The ML-estimated optical refractive index of MgH8N2F4 is 1.4.
The ML-estimated optical refractive index of Ta0.56Nb0.44BO4 is generally given as 2.25.
We take the ML-estimated index n of SrH2O2 to be 1.57.
Figure 3. Structure of Li3La3MnO7, whose ML-estimated refractive index is 2.10.